Estimates, from a fitted model

Each compound, then its ML-estimated Poisson ratio
KRb2WBr6Cl = 0.29
ZrTa4TiO4 = 0.29
Tm4SiPd = 0.28
CSe2 (carbon diselenide) = 0.31
Ti4.2AlSiV1.8C4 = 0.20
MnTc = 0.29
CuMnInSe3 = 0.35
Ba0.92Ni4Sb3.1Sn8.9 = 0.28
Ti6O7F10 = 0.24
AlCrNi = 0.27
Na2P3H27C8 = 0.30
Ta4Al2Ge3 = 0.26
Ru23S6 [No. 225] = 0.33
CrHfSiN = 0.24
MnRhGe3 = 0.29
BaSr4Ga2N4 [No. 130] = 0.26
Ba3HoRhO6 = 0.29
Fe2Hf2O7 = 0.30
ScGe1.62O0.05 = 0.24
TmSbO4 = 0.30
GdNi3B2 = 0.28
Rb6Zn3Cu6Mo4O24 = 0.31
Ti2V8C9N0.85As0.15 = 0.21
Mn2CoB3 = 0.23
Na0.1Ag0.9F = 0.40
CsTiCl5 = 0.27
FI = 0.26
O0.8835Sb0.0465Ti = 0.28
WSe3 (tungsten triselenide) = 0.24
Hf3GeC2 = 0.22
Pr0.96Ho0.04B5.87 [No. 221] = 0.24
CoSi2O5 = 0.28